# Approximate values from a learned model for real and hypothetical materials (not first-principles results)

With ML-r2SCAN meta-GGA, we obtain for tetragonal calcium pyrophosphate (space group P4₁2₁2) a shear modulus of 47.0 GPa.

Calculations on GeBi4Te7 (space group P-3m1) with ML-r2SCAN meta-GGA yield a bulk modulus of 23.9 GPa.

Calculations on tetragonal LaYS₂I₂ (space group P4mm) with ML-r²SCAN+rVV10 yield a mean electron mass of 0.82 m_e.

With ML-HSE06 hybrid DFT, we obtain for Sc_Y in hexagonal Y₂Sc₄O₉ (space group P6₃cm) (remark: further charges may be stable) a transition level above valence band (+1/0) of 0.62 eV.

Calculations on the VOI₂ bilayer with ML-r²SCAN+rVV10 (remark: this method failed a lab check) yield a work of separation of 0.258 J/m².

With ML-r2SCAN meta-GGA, we obtain for monoclinic ZrSi₂O₆ (11-1) (space group C2/c) (from the bulk band edges) an ionization energy of 8.71 eV.

With ML-r²SCAN+rVV10, we obtain for Li3Cd28VTe32 (space group P-43m) a bulk modulus of 38.0 GPa.

Calculations on V_Se in monoclinic AgCd₂InSe₄ (space group Cm) (at the allowed chemical potentials that minimize its formation energy) with ML-r²SCAN+rVV10 with HSE06 band edges (remark: further charges may be stable) yield a formation energy with Fermi level in mid gap of 1.51 eV.

With ML-r²SCAN+rVV10 with HSE06 band edges, we obtain for cubic SrSe(100) grown on chalcopyrite CaGeN₂(110) a valence offset (film less substrate) of 0.21 eV.

With ML-r2SCAN meta-GGA, we obtain for melt-quenched amorphous GeSbTeSe (atomic ratio Ge:Sb:Te:Se = 23:4:23:50) (remark: a learned potential made the glass) a static dielectric constant of 12.7.

With ML-r²SCAN+rVV10 with HSE06 band edges, we obtain for tetragonal Sr₂TiO₄(001) grown on rhombohedral Al₂O₃(01-12) a valence offset (film less substrate) of 0.08 eV.

Calculations on Cd0.5Mg0.5Te/CdSe0.5625Te0.4375 on CdTe(001) with ML-HSE06 with spin–orbit coupling (remark: this method failed a lab check) yield an electron barrier from the first layer into the second of -0.91 eV.